Values estimated by a neural network (not calculations):

Calculations on Bi2 S6 Se2 Sr5 [P-3m1, trigonal] with ML-r2SCAN+rVV10 and PBEsol+U yield a static dielectric constant κ of 24.0.
With ML-DFT-r2SCAN, we obtain for Y2S3 [P-1] a static dielectric constant κ of 14.6.
Calculations on Ni2 O14 P4 Si1 [C2/c, monoclinic] with ML-r2SCAN+U and HSE06 yield a static dielectric constant κ of 5.70.
Calculations on Ba3PbSn4O12 [P4mm] with ML-r2SCAN+D4 yield a static dielectric constant κ of 30.7.
With ML-r2SCAN, with HSE06's ε∞, we obtain for O6 Pt2 Ti1 [C2/m, monoclinic] a static dielectric constant κ of 20.4.
With ML-r2SCAN+U and HSE06, we obtain for F2 Ge1 O3 W1 [Cmcm, orthorhombic] a static dielectric constant κ of 20.9.
With ML-r2SCAN+rVV10, we obtain for Hg3 Mg4 S9 Zn2 [P-1, triclinic] a static dielectric constant κ of 10.2.
Calculations on 6H-perovskite Ba₃LuRu₂O₉ with ML-PBEsol+U yield a static dielectric constant κ of 27.4.